Machine-learning estimates for known or invented materials

crystal & space group & case & theory & remark & result \\
\hline
Cd$_{2}$SrSe$_{4}$ & #11 & - & ML-r2SCAN+rVV10 & - & average electron effective mass 0.33 m_0 \\
NbAs$_{3}$S$_{12}$ & #114 & - & ML-HSE06 hybrid DFT & - & clamped-ion dielectric permittivity ε(∞) 4.87 \\
ZrMg$_{2}$O$_{4}$ & #95 & O$_{i}$ & ML-r2SCAN+rVV10 with HSE06 band edges & further charges may be stable & (+1/0) donor level above the valence band 1.13 eV \\
Ag$_{4}$YSi$_{2}$ & #65 & - & ML-r2SCAN meta-GGA & - & formation enthalpy -0.28 eV per atom \\
Ba$_{0.5}$Ca$_{0.5}$Zr$_{0.75}$Ge$_{0.25}$O$_{3}$/NaSbO$_{3}$, pseudomorphic on SrTiO$_{3}$(001) & - & - & an ML model of a dielectric-dependent hybrid + spin-orbit coupling & this method failed a lab check & CBM of NaSbO$_{3}$ relative to Ba$_{0.5}$Ca$_{0.5}$Zr$_{0.75}$Ge$_{0.25}$O$_{3}$ -3.03 eV \\
Ni$_{2}$TiUH$_{6}$ & #38 & (001) face & ML-r2SCAN meta-GGA & - & work function φ 3.77 eV \\
Na(110)/Ca-terminated CaSnO$_{3}$(010) stack & - & - & ML-r2SCAN+rVV10 with HSE06 band edges & - & barrier height Φ$_{Bn}$ 0.20 eV \\
Ga$_{2}$Be$_{9}$Sr$_{2}$Te$_{15}$Se$_{5}$ & #4 & - & ML-r2SCAN+rVV10 & - & bulk modulus B 38.7 GPa \\
RaGeAs$_{8}$O$_{12}$F$_{6}$ & #10 & - & ML-HSE06 hybrid DFT & without LO-TO splitting & highest-frequency Γ mode without LO–TO splitting 890 cm⁻¹ \\
Ni$_{7}$SrO$_{8}$ & #186 & - & ML-r2SCAN, quasi-harmonic to first order & - & mean linear thermal expansion coefficient at 300 K from r2SCAN 9.4 10⁻⁶/K \\
melt-quenched amorphous W$_{8}$Ge$_{22}$Te$_{70}$ & - & - & ML-r2SCAN meta-GGA & a learned potential made the glass & low-frequency dielectric constant 25.4 \\
melt-quenched amorphous Ga$_{13}$Ge$_{16}$S$_{71}$ & - & - & ML-r2SCAN+D3 & a learned potential made the glass & energy of formation (E$_{form}$) -0.30 eV per atom \\
Ru$_{3}$W$_{2}$U & #123 & - & ML-r2SCAN meta-GGA & - & predicted band gap 0.00 eV \\
Ge & #194 & Al$_{Ge}$ & ML-DD-RSH-CAM & further charges may be stable & (0/-1) acceptor level above the valence band 0.01 eV \\
Pb$_{2}$MnTiHo$_{4}$O$_{12}$ & #1 & - & ML-r2SCAN meta-GGA & - & average linear thermal expansion coefficient at 300 K 7.4 10⁻⁶/K \\
CaNiCo2 & P2/m & - & ML-r2SCAN meta-GGA & - & free-carrier plasma frequency 3.89 eV \\
WO$_{8}$P$_{2}$ & #62 & - & ML-r2SCAN meta-GGA & - & clamped-ion dielectric permittivity ε(∞) 3.28 \\
ordered TiSiSe$_{0.5}$S$_{0.5}$ & #51 & - & ML-r2SCAN meta-GGA & - & free-carrier plasma frequency 2.32 eV \\
Ni$_{2}$Mg$_{5}$Ca & #71 & - & ML-r2SCAN meta-GGA & - & formation enthalpy -0.04 eV per atom \\
OsRu$_{3}$Ce$_{2}$Ge$_{4}$ & #115 & Ru/Os site exchange, charge: 0 & ML-r2SCAN meta-GGA & - & defect formation energy E$_{form}$ of a closely spaced antisite pair -0.13 eV \\
ordered Rb$_{0.5}$Na$_{0.5}$AlTe$_{2}$ & #124 & - & ML-DD-r2SCANH with spin-orbit coupling & - & predicted band gap 2.59 eV \\
B$_{2}$PtSe$_{4}$ & #87 & (110) face, from the bulk band edges & ML-HSE06 hybrid DFT & - & ionization energy 5.81 eV \\
Au$_{4}$Ca$_{3}$Sc & #123 & - & ML-r2SCAN meta-GGA & - & formation enthalpy -0.81 eV per atom \\
amorphous Si63Al32Ti5 oxynitride with 27% N & - & - & ML-HSE06 hybrid DFT & a learned potential made the glass & predicted energy gap including band tails 3.57 eV \\
Co$_{2}$ThSi$_{2}$ & #139 & (103) face & an ML model of the study of adsorption in HSE06+D4 (starting from r2SCAN's structures) & - & HSE06+D4 adsorption energy of sulfur -2.48 eV \\
Eu$_{2}$CO$_{2}$Cl$_{2}$ & #12 & - & ML-r2SCAN meta-GGA & - & average electron effective mass 1.26 m_0 \\
Ag3NbS4 & P-43m & Sm on Ag's site, in the growth that favours it most & ML-r2SCAN+rVV10 with HSE06 band edges & further charges may be stable & midgap formation energy 3.39 eV \\
BaSnO$_{3}$/Ba$_{0.5}$Sr$_{0.5}$Zr$_{0.75}$Sn$_{0.25}$O$_{3}$, pseudomorphic on Sr$_{0.5}$Pb$_{0.5}$HfO$_{3}$(001) & - & - & an ML model of a dielectric-dependent hybrid + spin-orbit coupling & this method failed a lab check & CBM of Ba$_{0.5}$Sr$_{0.5}$Zr$_{0.75}$Sn$_{0.25}$O$_{3}$ relative to BaSnO$_{3}$ 2.91 eV \\
AgFr$_{5}$F$_{6}$ & #12 & - & ML-r2SCAN meta-GGA & - & formation enthalpy -2.49 eV per atom \\
ReBa$_{2}$NaN$_{4}$ & #15 & Vac$_{Re}$, in the growth environment that most promotes this defect & ML-r2SCAN with HSE06 band edges & further charges may be stable & midgap formation energy 2.63 eV \\
Mg2GaSbAs4 & Pmn21 & - & ML-r2SCAN meta-GGA & - & ε$_{∞}$ (r2SCAN) 9.5 \\
Co3Zn & Immm & - & ML-r2SCAN meta-GGA & - & predicted band gap 0.00 eV \\